The (103) surface of MnRh2Al3 (P4/mmm) was studied in ML-DFT (r2SCAN), where its work function Φ equals 4.74 eV.
Within ML-r2SCAN+U+rVV10, K4MnCo2Br10 (potassium manganese cobalt bromide) (P2_1/c, monoclinic) (remark: without LO-TO splitting) is found to have a highest optical phonon frequency at Γ of 238 cm-1.